* Pt2CuTa in Pmma: ML-r2SCAN meta-GGA reflectance at 450 nm 52.3 %